Q: What does ML-r²SCAN with HSE06 band edges give for the YRh/InGaP2(001) interface (remark: this method failed a lab check)?
A: The electron barrier is 0.54 eV.

Task: estimate the ML-r²SCAN with HSE06 band edges result for the Cr3Ge/GaP(110) interface (remark: this method failed a lab check).
Answer: electron barrier 1.15 eV